{"formula": "BaTaSbO6", "sg": "P-31c", "case": "(0001) surface", "xc": "ML-r²SCAN", "E_surf [J/m²]": 0.73}
{"formula": "Ag16Sn7MoSe8S16", "sg": "Fmm2", "case": "(010) surface", "xc": "ML-r²SCAN+rVV10", "E_surf [J/m²]": 0.45}
{"formula": "Ra3SrMg4F16", "sg": "Cm", "case": "(100) surface", "xc": "ML-r²SCAN", "E_surf [J/m²]": 0.59}
{"formula": "Cd5Cu4Tc6", "sg": "R3m", "case": "(21-31) surface", "xc": "ML-r²SCAN", "E_surf [J/m²]": 1.23}